| compound | functional | result |
|---|---|---|
| Pnma Ca2Si(001) on Amm2 BaTiO3(100) | ML-r²SCAN+rVV10 with HSE06 band edges | valence-band edge of Ca2Si above that of BaTiO3 3.5 eV |
| HfO2 (010) (Pbca)/Ag2O (111) heterointerface, coincidence cell 2 | ML-r²SCAN+rVV10 with HSE06 band edges | valence-band edge of HfO2 above that of Ag2O -1.9 eV |